Estimates for ideal, clean interfaces

With surrogate r2SCAN+rVV10, we obtain for cubic sodium chloride (100) on rhombohedral Sr3P2O8(0001) a work of separation of 0.4 J m-2.

Calculations on trigonal magnesium antimonide (10-11) on trigonal Ag2BaS2(10-11) with surrogate r2SCAN+rVV10 yield a work of separation of 0.99 J m-2.